A fitted model's guesses (not simulated directly)

According to ML-r2SCAN+U and HSE06, LaMnGaO5 [#55] has a high-frequency dielectric constant ε∞ of 4.82.